Output of a DFT surrogate (not first-principles results).

When Al$_{25.2}$Bi$_{7.6}$Y$_{7.2}$O$_{60}$ glass is calculated with ML-r²SCAN+rVV10 (remark: a learned potential made the glass), the Young's modulus is 109 GPa.
We ran ML-r²SCAN+rVV10 on Ga$_{29}$Hf$_{9.2}$O$_{61.8}$ glass (remark: a learned potential made the glass) and found that its Young's modulus is 122 GPa.
We ran ML-r²SCAN+rVV10 on AlSe glass (atomic ratio Al:Se = 32:68) (remark: a learned potential made the glass) and found that its Young's modulus is 28 GPa.
When Te$_{19.3}$Si$_{17.2}$O$_{44.4}$N$_{19}$ glass is calculated with ML-r²SCAN+rVV10 (remark: a learned potential made the glass), the Young's modulus is 69 GPa.
When B$_{22}$Ca$_{11.9}$Al$_{8.5}$O$_{57.6}$ glass is calculated with ML-r²SCAN+rVV10 (remark: a learned potential made the glass), the Young's modulus is 65 GPa.
When In$_{27.5}$Zn$_{7.7}$Sn$_{5.3}$O$_{59.5}$ glass is calculated with ML-r²SCAN+rVV10 (remark: a learned potential made the glass), the Young's modulus is 109 GPa.
When amorphous In67Si33 oxide is calculated with ML-r²SCAN+rVV10 (remark: a learned potential made the glass), the Young's modulus is 93 GPa.
When GeTeS glass (atomic ratio Ge:Te:S = 9:30:61) is calculated with ML-r²SCAN+rVV10 (remark: a learned potential made the glass), the Young's modulus is 15 GPa.